Machine-learning estimates, not calculations

1. orthorhombic CaAg(111) on cubic Ir3Ge7(110): ML-estimated r2SCAN+rVV10 work per unit area to separate the interface into two free surfaces 2.08 J/m²
2. cation-ordered rock-salt Li3NbO4(110) on cubic CdS(110): ML-estimated r2SCAN+rVV10 work per unit area to separate the interface into two free surfaces 0.57 J/m²